Estimated by a model fitted to DFT

ML-r²SCAN+rVV10 run on P4/mmm FePt(001) on Fm-3m RbF(100) (remark: this method failed a lab check: work of separation) finished: work of interfacial separation = 0.22 J/m^2